Estimated by a model fitted to DFT

Task: estimate the estimated HSE06 result for Nb on Sn's site next to Si on Sn's site in rutile SnO2 (remark: shallow levels aren't counted).
Answer: (+2/+1) level measured from the valence band maximum 0.22 eV

Task: estimate the ML-predicted HSE06 result for one Be atom in place of a host Zr atom as a nearest neighbour of the As_Zr substitutional defect in monoclinic ZrO2 (remark: shallow levels aren't counted).
Answer: transition level above valence band (+1/-1) 1.35 eV

Task: estimate the estimated HSE06 result for a substitutional Ga atom paired with vanadium at an interstitial site in diamond cubic Si (Fd-3m) (remark: shallow levels aren't counted).
Answer: trap level Et − Ev (0/1+) 0.88 eV

Q: What does ML-estimated HSE06 give for the Ag_Ga-Si_Ga pair in zinc-blende GaSb (remark: shallow levels aren't counted)?
A: The ε(0/-1) referenced to the valence band edge is 0.12 eV.

Q: What does surrogate HSE06 give for the Y-on-Hf substitution with Ni at a site normally held by Hf as its nearest neighbour in polar orthorhombic HfO2 (remark: shallow levels aren't counted)?
A: The -2/-3 thermodynamic level (from VBM) is 1.85 eV.

Task: estimate the ML-HSE06 result for substitutional Zr on the Si sublattice beside Ba in place of one Si atom in α-quartz SiO2 (remark: shallow levels aren't counted).
Answer: ε(+2/+1) − E_V 0.52 eV

Task: estimate the surrogate HSE06 result for Te at a site normally held by As as a nearest neighbour of one Si atom in place of a host Ga atom in zinc-blende GaAs (remark: shallow levels aren't counted).
Answer: transition level above valence band (+2/0) 1.22 eV

Task: estimate the ML-HSE06 result for In on Ge's site next to O on Ge's site in zinc-blende SiGe (an ordered alloy) (remark: shallow levels aren't counted).
Answer: energy of the 0/-1 transition above the valence band top 0.64 eV